Machine-learning estimates, not calculations

Q: What does surrogate hybrid DFT (HSE06) give for a P–Li defect pair (P$_\text{O}$–Li$_\text{i}$) in alpha-aluminum(III) oxide?
A: The binding energy (positive if they attract) (between neutral defects) is 5.19 eV.